Output of a DFT surrogate

Rh(001) on Al-ended Ti3AlC2(0001) (312 MAX structure); ML-r2SCAN+rVV10 (remark: this method failed a lab check); interfacial work of adhesion (bounded above by 2γ of the metal): 5.4 J/m²
Bi(0001) on ZnTiO3(10−14) (ilmenite structure); ML-r2SCAN+rVV10 (remark: this method failed a lab check); interfacial work of adhesion (bounded above by 2γ of the metal): 0.364 J/m²
Cu(001) on MoO3(100) (molybdite structure); ML-r2SCAN+rVV10 (remark: this method failed a lab check); interfacial work of adhesion (bounded above by 2γ of the metal): 1.01 J/m²
film of Tl(0001) on Sr<sub>2</sub>TiO<sub>4</sub>(001); ML-r2SCAN+rVV10 (remark: this method failed a lab check); interfacial work of adhesion (bounded above by 2γ of the metal): 0.57 J/m²
film of Pt(111) on Mo<sub>2</sub>B(101); ML-r2SCAN+rVV10 (remark: this method failed a lab check); interfacial work of adhesion (bounded above by 2γ of the metal): 4.20 J/m²
film of Ni(001) on LaPO<sub>4</sub>(010); ML-r2SCAN+rVV10 (remark: this method failed a lab check); interfacial work of adhesion (bounded above by 2γ of the metal): 0.87 J/m²
film of Sc(0001) on AlF<sub>3</sub>(10−10); ML-r2SCAN+rVV10 (remark: this method failed a lab check); interfacial work of adhesion (bounded above by 2γ of the metal): 1.43 J/m²
film of Cu(001) on Ti<sub>2</sub>N(101); ML-r2SCAN+rVV10 (remark: this method failed a lab check); interfacial work of adhesion (bounded above by 2γ of the metal): 2.92 J/m²
film of Pd(111) on Mo<sub>2</sub>C(111); ML-r2SCAN+rVV10 (remark: this method failed a lab check); interfacial work of adhesion (bounded above by 2γ of the metal): 3.73 J/m²
film of RuAl(110) on β-gallia-structured Ga<sub>2</sub>O<sub>3</sub>(010); ML-r2SCAN+rVV10 (remark: this method failed a lab check); interfacial work of adhesion (bounded above by 2γ of the metal): 2.34 J/m²
film of Ir(111) on NbB(111); ML-r2SCAN+rVV10 (remark: this method failed a lab check); interfacial work of adhesion (bounded above by 2γ of the metal): 5.1 J/m²
film of Al<sub>3</sub>Sc(111) on MgO(001); ML-r2SCAN+rVV10 (remark: this method failed a lab check); interfacial work of adhesion (bounded above by 2γ of the metal): 0.65 J/m²
film of Ag(001) on Si<sub>2</sub>N<sub>2</sub>O(110); ML-r2SCAN+rVV10 (remark: this method failed a lab check); interfacial work of adhesion (bounded above by 2γ of the metal): 1.21 J/m²
film of Cu(001) on LaOBr(001); ML-r2SCAN+rVV10 (remark: this method failed a lab check); interfacial work of adhesion (bounded above by 2γ of the metal): 0.445 J/m²
film of Zn(0001) on CaTiO<sub>3</sub>(001); ML-r2SCAN+rVV10 (remark: this method failed a lab check); interfacial work of adhesion (bounded above by 2γ of the metal): 0.63 J/m²
film of TiN(001) on polar orthorhombic hafnia-structured ZrO<sub>2</sub>(210); ML-r2SCAN+rVV10 (remark: this method failed a lab check); interfacial work of adhesion (bounded above by 2γ of the metal): 1.28 J/m²
film of NiAl(110) on CaZrO<sub>3</sub>(001); ML-r2SCAN+rVV10 (remark: this method failed a lab check); interfacial work of adhesion (bounded above by 2γ of the metal): 1.36 J/m²
Cu(111) on B-ended HfB2(0001) (aluminium diboride structure); ML-r2SCAN+rVV10 (remark: this method failed a lab check); interfacial work of adhesion (bounded above by 2γ of the metal): 3.78 J/m²
film of Ir(001) on Ta<sub>2</sub>C(0001); ML-r2SCAN+rVV10 (remark: this method failed a lab check); interfacial work of adhesion (bounded above by 2γ of the metal): 6.3 J/m²
film of Fe(110) on LaGaO<sub>3</sub>(010); ML-r2SCAN+rVV10 (remark: this method failed a lab check); interfacial work of adhesion (bounded above by 2γ of the metal): 2.67 J/m²
V(110) on PtCoO2(01−12) (delafossite structure); ML-r2SCAN+rVV10 (remark: this method failed a lab check); interfacial work of adhesion (bounded above by 2γ of the metal): 4.48 J/m²
film of Cr(110) on B-terminated ZrB<sub>2</sub>(0001); ML-r2SCAN+rVV10 (remark: this method failed a lab check); interfacial work of adhesion (bounded above by 2γ of the metal): 5.8 J/m²
film of Rh(111) on Ti-terminated Ti<sub>2</sub>AlN(0001); ML-r2SCAN+rVV10 (remark: this method failed a lab check); interfacial work of adhesion (bounded above by 2γ of the metal): 5.3 J/m²
film of Hf(0001) on B-terminated ScB<sub>2</sub>(11−21); ML-r2SCAN+rVV10 (remark: this method failed a lab check); interfacial work of adhesion (bounded above by 2γ of the metal): 4.57 J/m²